Surrogate-model predictions

Q: What does surrogate r²SCAN+rVV10 give for the Sr(001)–MgF2(101) interface (remark: this method failed a lab check: a work of adhesion's change between two substrates)?
A: The interfacial work of separation is 0.54 J m-2.

Q: What does surrogate r²SCAN+rVV10 give for Cmcm HfTe5(010) on top of P63mc PbI2(0001) [4H polytype] (remark: this method failed a lab check: work of separation)?
A: The interfacial work of separation is 0.18 J m-2.

Task: estimate the surrogate r²SCAN+rVV10 result for F-43m CuCl(110) on top of Fddd Sc2S3(001).
Answer: interfacial work of separation 1.02 J m-2

Task: estimate the surrogate r²SCAN+rVV10 result for P6/mmm LaZn5(0001) on top of Fd-3m Si(100) (remark: this method failed a lab check: work of separation).
Answer: interfacial work of separation 2.26 J m-2

Q: What does surrogate r²SCAN+rVV10 give for P4mm BaTiO3(100) on top of P63/mmc BaAgP(10-10)?
A: The interfacial work of separation is 0.7 J m-2.

Q: What does surrogate r²SCAN+rVV10 give for P42/mnm IrO2(110) on F-43m AgI(110) (remark: this method failed a lab check: work of separation)?
A: The interfacial work of separation is 1.15 J m-2.

Task: estimate the surrogate r²SCAN+rVV10 result for R-3m LiRhO2(10-14) on top of I-42d SiO2(100).
Answer: interfacial work of separation 1.33 J m-2

Q: What does surrogate r²SCAN+rVV10 give for Pmmn RuB2(001) on top of R-3c AlF3(0001) (remark: this method failed a lab check: work of separation)?
A: The interfacial work of separation is 1.04 J m-2.

Task: estimate the surrogate r²SCAN+rVV10 result for the Nb(110)–TeO2(101) interface (remark: this method failed a lab check: a work of adhesion's change between two substrates).
Answer: interfacial work of separation 3.51 J m-2

Q: What does surrogate r²SCAN+rVV10 give for Pm-3m TmMg(110) on top of P42/mnm RuO2(110)?
A: The interfacial work of separation is 5.74 J m-2.

Task: estimate the surrogate r²SCAN+rVV10 result for Fd-3m LiZn(110) on Im-3m Na(100).
Answer: interfacial work of separation 0.84 J m-2

Task: estimate the surrogate r²SCAN+rVV10 result for F-43m ZnTe(110) on top of Ama2 Sr2GeSe4(100).
Answer: interfacial work of separation 0.42 J m-2

Task: estimate the surrogate r²SCAN+rVV10 result for P63/mmc Co(0001) on top of Pm-3m Sc3InN(111).
Answer: interfacial work of separation 3.85 J m-2

Task: estimate the surrogate r²SCAN+rVV10 result for Pm-3n Mo3Ga(111) on top of Pm-3n W(111).
Answer: interfacial work of separation 6.33 J m-2

Q: What does surrogate r²SCAN+rVV10 give for Cmcm TiSi2(010) on top of Fm-3m HfN(100)?
A: The interfacial work of separation is 2.6 J m-2.

Q: What does surrogate r²SCAN+rVV10 give for P63/mmc BN(0001) on top of P212121 KAs(010)?
A: The interfacial work of separation is 0.22 J m-2.

Q: What does surrogate r²SCAN+rVV10 give for I41/amd Mo2N(101) on top of Cmcm TlI(010) (remark: this method failed a lab check: work of separation)?
A: The interfacial work of separation is 1.28 J m-2.

Task: estimate the surrogate r²SCAN+rVV10 result for Pm-3m HoRh(100) on top of P4mm BaTiO3(110) (remark: this method failed a lab check: work of separation).
Answer: interfacial work of separation 2.1 J m-2

Q: What does surrogate r²SCAN+rVV10 give for I4/mcm Co2B(110) on top of Fm-3m Pt(111)?
A: The interfacial work of separation is 4.7 J m-2.

Task: estimate the surrogate r²SCAN+rVV10 result for P63/mmc C(0001) on top of P6222 NbGe2(10-10).
Answer: interfacial work of separation 0.73 J m-2

Q: What does surrogate r²SCAN+rVV10 give for P63/mmc NbSe2(0001) on top of Fm-3m Ag(100)?
A: The interfacial work of separation is 1.29 J m-2.

Task: estimate the surrogate r²SCAN+rVV10 result for Fd-3m ZrW2(100) on I-42m NiSi3P4(100) (remark: this method failed a lab check: work of separation).
Answer: interfacial work of separation 4.46 J m-2

Task: estimate the surrogate r²SCAN+rVV10 result for Pnma GeS(100) on Fm-3m Rb2O(110).
Answer: interfacial work of separation 0.79 J m-2

Task: estimate the surrogate r²SCAN+rVV10 result for P42/mnm MoO2(100) on Cmc21 Y3GaO6(110) (remark: this method failed a lab check: work of separation).
Answer: interfacial work of separation 0.99 J m-2

Q: What does surrogate r²SCAN+rVV10 give for the Pd(111)–polar orthorhombic hafnia-type HfO2(100) interface (remark: this method failed a lab check: a work of adhesion's change between two substrates)?
A: The interfacial work of separation is 1.32 J m-2.

Task: estimate the surrogate r²SCAN+rVV10 result for P-3m1 Sc2C(0001) on top of I-42d CdGeAs2(101) (remark: this method failed a lab check: work of separation).
Answer: interfacial work of separation 2.12 J m-2

Task: estimate the surrogate r²SCAN+rVV10 result for I4/mmm SnF4(001) on top of F-43m CuBr(110).
Answer: interfacial work of separation 0.18 J m-2

Q: What does surrogate r²SCAN+rVV10 give for Pnma Cr3C2(001) on Fm-3m HoN(100) (remark: this method failed a lab check: work of separation)?
A: The interfacial work of separation is 2.72 J m-2.

Q: What does surrogate r²SCAN+rVV10 give for I4/mcm Zr2Ni(211) on top of I4/mmm Pt2Si(101)?
A: The interfacial work of separation is 4 J m-2.

Task: estimate the surrogate r²SCAN+rVV10 result for R-3m HgIn(01-12) on top of P63/mmc MoSe2(0001) (remark: this method failed a lab check: work of separation).
Answer: interfacial work of separation 0.48 J m-2

Task: estimate the surrogate r²SCAN+rVV10 result for I4/m Zr5Te4(100) on top of R-3m Bi2Te3(0001) (remark: this method failed a lab check: work of separation).
Answer: interfacial work of separation 0.36 J m-2

Q: What does surrogate r²SCAN+rVV10 give for I4/mcm Hf2Ge(211) on P4/nmm BaHI(001) (remark: this method failed a lab check: work of separation)?
A: The interfacial work of separation is 0.53 J m-2.